These notes report only estimates from a machine-learned model of what the named methods would give, not calculations or measurements. Some random noise has been added.

Based on estimated HSE06, the binding energy Eb (positive if bound) for neutral defects for a rhenium–tantalum defect pair (Re_{Ga}–Ta_{i}) in zinc-blende GaAs (F-43m, cubic) is estimated at 1.89 eV.
Next is interstitial Pt next to interstitial Sc in 2H-WSe2 (P63/mmc), where estimated HSE06 puts the binding energy of the complex (neutral pair from neutral constituents, positive = bound) at 0.9 eV.
If you need the E_b (positive if bound) for neutral pair from neutral constituents for the Cl(i)-Ca(In) associate in zincblende indium phosphide (F-43m), estimated HSE06 gives about 1.48 eV.
Going by estimated HSE06, the E_bind (> 0 is attractive) for neutral defects for the P-Fe pair (P_S–Fe_i) in 2H-molybdenum disulfide (P63/mmc) should be about 1.62 eV.
The value we adopt for the estimated HSE06 binding energy (positive if they attract) (between neutral defects) of the Cl_O–Hf_Y complex in cubic Y2O3 is about 0.7 eV.
For a defect pair of Te at the O position and Pt at an interstitial site (Te_O–Pt_i) in tetragonal ZrSiO4 (I41/amd, no. 141), estimated HSE06 gives the binding energy E_b (neutral defects, energy cost of separating the pair) as 1.37 eV.
Entry for an Al interstitial paired with vanadium on the Ga site in indium gallium zinc oxide (P2/m, an ordered alloy): estimated HSE06 E_bind for neutral pair from neutral constituents (positive means attraction) = about -0.97 eV.
The estimated HSE06 prediction for the E$_{bind}$ (neutral pair from neutral constituents, positive if bound) of a substitutional O impurity at the F site next to a substitutional Si impurity at the Ca site (O$_\text{F}$–Si$_\text{Ca}$) in fluorite CaF$_{2}$ is about 6.99 eV.
The estimated HSE06 data give the binding energy (positive if they attract) (between neutral defects) for a vacant arsenic site adjacent to ruthenium incorporated on the indium sublattice in CuAu-I ordered InGaAs2 (an ordered alloy) as 0.0 eV.
Property: binding energy (positive if they attract) (between neutral defects); system: the Ga–Cr complex (Ga(W)–Cr(i)) in 2H-WSe2; estimated HSE06 value: 2.8 eV.
